| formula | space group | case | method | result |
|---|---|---|---|---|
| CsSbP<sub>2</sub>S<sub>6</sub> | P2<sub>1</sub> | - | ML-r2SCAN+rVV10 and r2SCAN | C11 32 GPa |
| MoO₈TiZr₂ | Cmcm | - | ML-r²SCAN | C13 150 GPa |
| Ti<sub>8</sub>GaAg<sub>3</sub> | P4/mmm | - | ML-r²SCAN | C13 111 GPa |
| Sr<sub>3</sub>MnTa<sub>2</sub>O<sub>9</sub> | P-3m1 | - | ML-r2SCAN+U | energy separation to the next conduction band of the same spin 0.21 eV |
| Ga<sub>4</sub>GeTe<sub>8</sub> | C2/m | T = 300 K | ML-r²SCAN | median relaxation time of heat-carrying phonons 14.1 ps |
| Tl<sub>3</sub>YNp<sub>2</sub>S<sub>6</sub> | C2/m | - | ML-r2SCAN+rVV10 shifted to the HSE06 gap | optical absorption edge at 10 μm⁻¹ (direct transitions only) 2.46 eV |
| Dy<sub>4</sub>CrGa<sub>12</sub> | Im-3m | - | ML-r²SCAN | RMS Fermi velocity 6.06 ×10⁵ m/s |
| K2Na2SnTe4 | Fmm2 | - | ML-r2SCAN+SOC | energy separation of the spin-split valence bands 12.31 meV |
| RbAuBr<sub>2</sub> | R-3m | - | ML-r2SCAN+rVV10 | cohesive energy per atom with spin-orbit coupling (SOC) 2.85 eV per atom |
| Sr2EuRhO6 | Fm-3m | - | ML-r²SCAN | solar absorptance α<sub>s</sub> (opaque) 78.9 % |
| Ta<sub>6</sub>AuIr<sub>5</sub> | Immm | - | ML-r²SCAN | reflectivity at 450 nm 54.6 % |
| Cs<sub>2</sub>Ca<sub>6</sub>SnSe<sub>2</sub>F<sub>10</sub> | R-3 | - | ML-r²SCAN | predicted minimum direct band gap with spin-orbit coupling 2.51 eV |
| Mg<sub>8</sub>Ga<sub>3</sub>Ge<sub>2</sub> | Cmmm | - | ML-r²SCAN | L* value 80.6 |
| AlSnAsO<sub>6</sub> | P-31c | - | ML-r²SCAN | predicted E<sub>g</sub>^dir 2.60 eV |
| BeCdSe<sub>2</sub> | I4/mcm | - | ML-r2SCAN+rVV10 | minimum lattice thermal conductivity 0.624 W m-1 K-1 |
| KBa<sub>2</sub>GaSi<sub>2</sub>O<sub>8</sub> | P-1 | - | ML-r²SCAN | bulk modulus 66 GPa |
| SrCu<sub>2</sub>Ge<sub>2</sub> | P4/nmm | - | ML-r²SCAN | reflectivity at 550 nm 55.8 % |
| TiTa<sub>6</sub>Fe<sub>2</sub> | C2/m | - | ML-r²SCAN | L* value 81.1 |
| Ga<sub>5</sub>BiP<sub>4</sub> | I-4 | - | ML-r2SCAN+rVV10 | vibrational free energy at 100 K 37.0 meV per atom |
| HfTi<sub>2</sub>AlC | P4/mmm | - | ML-r²SCAN | C12 78 GPa |
| Sr<sub>2</sub>CaSiO<sub>5</sub> | P4/ncc | - | ML-r²SCAN | maximum ω<sub>LO</sub>(Γ) 1010 1/cm |
| Y(OH)<sub>3</sub> | P6<sub>3</sub>/m | - | ML-r²SCAN | zero-point energy correction 166 meV per atom |
| Hf<sub>3</sub>Nb<sub>4</sub>Al<sub>2</sub>Zn<sub>4</sub>Ni<sub>3</sub> | C2/m | - | ML-r²SCAN | width of the photon-energy range with hyperbolic dispersion 0.000 eV |
| Pb<sub>3</sub>La<sub>4</sub>O<sub>9</sub> | R3 | - | ML-r²SCAN | piezoelectric stress coefficient e<sub>33</sub> maximized over crystal orientation 1.33 C/m2 |
| Mg<sub>5</sub>Ag<sub>4</sub>Cu | P4/mmm | - | ML-r²SCAN | formation enthalpy with spin-orbit coupling -0.20 eV per atom |
| Na<sub>2</sub>MgSnS<sub>4</sub> | Pmn2<sub>1</sub> | - | ML-r²SCAN | longitudinal sound velocity 4.26 km s⁻¹ |
| K<sub>2</sub>Li<sub>2</sub>InGaS<sub>8</sub> | P-42m | - | ML-r²SCAN | polaronic binding energy of a hole 106 meV |
| CuAgZn | Imma | - | ML-r²SCAN | product of resistivity and electron mean free path along the most favourable axis 8.9 ×10⁻¹⁶ Ω m² |
| Na<sub>3</sub>HTe | Pm-3m | - | ML-r2SCAN shifted to the HSE06 gap | optical absorption edge at 1 μm⁻¹ (direct transitions only) 3.97 eV |
| BaLa<sub>3</sub>Ga<sub>2</sub> | P6/mmm | - | ML-r²SCAN | visible transmittance T<sub>vis</sub> at a film thickness of 10 nm 22.3 % |
| Ti5GeIn2 | I4/mcm | - | ML-r²SCAN | ε<sub>2</sub>^inter(2 eV) 17.3 |
| Ba<sub>2</sub>ZnO<sub>2</sub>F<sub>2</sub> | I4/mmm | - | ML-r²SCAN | mass density 5.92 g/cc |